| Crystal | Symmetry | Theory | Formation energy per atom [eV atom⁻¹] |
|---|---|---|---|
| Cu3MnNb4O14 | P1 | ML-r2SCAN+U | -2.30 |